# Properties predicted by machine learning for known or invented materials

| compound | space group | system | method | remark | result |
|---|---|---|---|---|---|
| Nd<sub>6</sub>Ga<sub>4</sub>S<sub>19</sub> | P1, No. 1 | - | ML-r²SCAN and HSE06 | - | ε(0) 15.4 |
| BP(110) deposited on Nb<sub>2</sub>O<sub>5</sub>(100) | - | - | ML-r²SCAN+rVV10 | this method failed a lab check | interfacial work of separation 1.21 J/m² |
| SnGa4O7 | Pmn21 | interstitial O | ML-HSE06 | further charges may be stable | E(0/+1) - E<sub>VBM</sub> 0.89 eV |
| monolayer MoSSe (Se side down) on NiTe2 | - | - | ML-r²SCAN+rVV10 with HSE06 band edges | this method failed a lab check | n-type barrier height 0.96 eV |
| Sn(100) in contact with fluorite-type SrF<sub>2</sub>(110) | - | - | ML-r²SCAN+rVV10 with HSE06 band edges | - | n-type barrier height 3.90 eV |
| Sc(10-10)–1L PdSe<sub>2</sub> interface | - | - | ML-r²SCAN+rVV10 | - | unrelaxed work of adhesion 6.50 J/m² |
| a-Sc<sub>0.6</sub>Nb<sub>0.4</sub>O<sub>1.9</sub>/SiGe<sub>3</sub> gate stack | - | - | ML-r²SCAN with hybrid band edges | a learned potential made the glass; this method failed a lab check | conduction band offset (insulator relative to the semiconductor) 1.36 eV |
| Nb2V3N4 | P21/c | (100) surface | ML-r2SCAN | - | vacuum work function 3.84 eV |